Machine-learning estimates, not calculations

When a Mg_Ga substitution paired with a N atom at an interstitial site in zinc-blende GaAs is calculated with ML-HSE06, the defect-pair binding energy for Mg_Ga(-1) + N_i(-1) → Mg_Ga–N_i(-2) is -0.06 eV.

When the first-neighbour pair formed by the Ga-on-Zn substitution and In at a site normally held by Ga in InGaZnO4 (P2/m) (an ordered alloy) is calculated with ML-HSE06, the neutral complex dissociation energy is 0.04 eV.

We ran ML-predicted HSE06 on As on N's site next to F on N's site in wurtzite GaN and found that its binding energy in the neutral charge state is 0.84 eV.

We ran estimated HSE06 on Mn replacing a Si atom next to P replacing a Hf atom in HfSiO4 (I41/amd) and found that its complex binding energy, Mn_Si(+2) + P_Hf(+1) → Mn_Si–P_Hf(+3) is 0.15 eV.

When niobium replacing a silicon atom next to a fluorine interstitial in alpha-quartz SiO2 (P3221) is calculated with ML-estimated HSE06, the binding energy evaluated at mid-gap is 2.06 eV.

When Ge occupying one Si site with Pd at a site normally held by C as its nearest neighbour in zinc-blende SiC is calculated with ML-estimated HSE06, the binding energy (positive if they attract) (Fermi level at mid-gap) is 0.16 eV.

We ran estimated HSE06 on the H_i defect paired with the Ti-on-Ge substitution at nearest-neighbour distance in quartz-type GeO2 and found that its complex binding energy, Ti_Ge(0) + H_i(+1) → Ti_Ge–H_i(+1) is 0.15 eV.

When Ag on the Al sublattice directly beside one Cr atom in an interstitial position in alpha-Al2O3 is calculated with ML-HSE06, the binding energy for Ag_Al(-2) + Cr_i(+2) → Ag_Al–Cr_i(0) is 2.47 eV.

When a nearest-neighbor pair of S substituting for O and Al on the In site in bixbyite In2O3 (Ia-3) is calculated with estimated HSE06, the binding energy for Al_In(0) + S_O(+6) → Al_In–S_O(+6) is 1.15 eV.

When the 1NN complex of the Ga vacancy with Ba at a site normally held by Ga in β-Ga2O3 is calculated with surrogate HSE06, the complex binding energy for total charge -4 is -0.12 eV.

We ran surrogate HSE06 on a complex of P substituting for O and the P_O substitutional defect at nearest-neighbour separation in MgO (Fm-3m) and found that its charge-conserving binding energy for P_O(-1) + P_O(-1) → P_O–P_O(-2) is 0.05 eV.

We ran ML-estimated HSE06 on the Sc_Hf substitutional defect adjacent to the Ta-on-Hf substitution in ferroelectric orthorhombic HfO2 and found that its binding energy in the neutral charge state is 4.22 eV.